Estimated by a model fitted to DFT

We ran estimated r2SCAN+rVV10 on P4/mbm Nb₃B₂ (100) on P6₃/mmc Os (10-10) and found that its W_sep is 5.75 J/m2.
We ran estimated r2SCAN+rVV10 on P6/mmm ThIr5(11-21) on Pm-3m NiAl(110) and found that its W_sep is 3.88 J/m2.
When P4/nmm AgLaOS(001) on Pm-3m RbGeI3(100) is calculated with estimated r2SCAN+rVV10, the W_sep is 0.64 J/m2.
We ran estimated r2SCAN+rVV10 on Pnma Na₂S₅ (001) on R-3c InF₃ (10-14) and found that its W_sep is 1.11 J/m2.
We ran estimated r2SCAN+rVV10 on Pm-3m VIr₃ (100) on P6₃/mmc Ti₃AlC₂ (0001) and found that its W_sep is 6.26 J/m2.
When I4/m Ta4N5(001) on I41md TaP(001) is calculated with estimated r2SCAN+rVV10, the W_sep is 3.55 J/m2.
We ran estimated r2SCAN+rVV10 on Fd-3m Ge(110) on P4/nmm LaOCl(001) and found that its W_sep is 0.19 J/m2.
We ran estimated r2SCAN+rVV10 on Fm-3m Co₂FeAl (100) on Cmcm NiB (111) and found that its W_sep is 4.68 J/m2.